Learned estimates of DFT results for known or invented materials.

Q: What does ML-r2SCAN meta-GGA give for Mn<sub>2</sub>NiRh<sub>9</sub> (P4/mmm)?
A: The smallest principal Drude plasma energy ħω_p is 4.05 eV.

Q: What does ML-r2SCAN+rVV10 and HSE06 give for FrRb3Fe4Te8 (P21)?
A: The total infrared absorption intensity is 1253 km/mol.

Q: What does ML-r2SCAN meta-GGA give for Mg<sub>5</sub>Ag<sub>2</sub>In<sub>4</sub> (Pbam)?
A: The dip reflectivity R<sub>dip</sub> is 77.1 %.

Q: What does ML-r2SCAN meta-GGA give for Hf5PdC6 (C2/m)?
A: The θ<sub>D</sub> is 522 K.